Br₂Ge₂HfN₂Zr (space group No. 11) by ML-r2SCAN meta-GGA → predicted bandgap 0.00 eV
LaCuMnSe3 (space group P21/m) by ML-r2SCAN meta-GGA → predicted bandgap 0.94 eV
CoO3 (space group P4/mmm) by ML-r2SCAN meta-GGA → predicted bandgap 0.00 eV
Al₂Cd₃Te₆ (space group No. 5) by ML-r²SCAN+rVV10 → predicted bandgap 1.76 eV
Hf₂La₇Se₁₈V₂ (space group No. 164) by ML-r2SCAN meta-GGA → predicted bandgap 0.00 eV
Na2Mg3H8 (space group Cmce) by ML-r2SCAN meta-GGA → predicted bandgap 3.95 eV
Ca2MnGaSe5 (space group Cmc21) by ML-r2SCAN meta-GGA → predicted bandgap 0.00 eV
La2Pt3GaGe4 (space group P-4m2) by ML-r2SCAN meta-GGA → predicted bandgap 0.00 eV
B₅CuEuO₁₀ (space group No. 72) by ML-r2SCAN meta-GGA → predicted bandgap 0.43 eV
CaLaGaGe (space group Amm2) by ML-r2SCAN meta-GGA → predicted bandgap 0.00 eV
Ba₁₂GaSc₆ (space group No. 204) by ML-r2SCAN meta-GGA → predicted bandgap 0.00 eV
HfSe₄Ta₁₆Te₆ (space group No. 187) by ML-r2SCAN meta-GGA → predicted bandgap 0.00 eV